# Neural-network predictions for possibly hypothetical materials

ML-r2SCAN meta-GGA run on Nb3GeC (space group P-4m2) finished: modulus of rigidity (G) = 104 GPa